Properties predicted by machine learning for possibly hypothetical materials (not simulated directly)

Calculations on InGaSb₂(001) [P-4m2] [zincblende (100)] deposited on CaHBr(001) [P4/nmm] with ML-r²SCAN+rVV10 (remark: this method failed a lab check) yield an ideal work of separation of 0.2 J m-2.
Calculations on CdYAsO(102) surface [P4/nmm] (from the bulk band edges) with ML-DFT (r2SCAN) yield an ionization potential of 4.2 eV.
With ML-DD-RSH-CAM, we obtain for Br vacancy in Ba2(BO3)Br [C2] (remark: further charges may be stable) a (0/-) defect level above the top of the valence band of 6.3 eV.
Calculations on a ZrC contact to O-terminated diamond(100) with ML-DFT (r2SCAN) yield an interface energy of -3.5 J m-2.